{"compound": "Ca6In12Sb3As6P7", "space_group": "P-1", "method": "ML-hybrid DFT (HSE06)", "estimated bandgap energy [eV]": 0.86}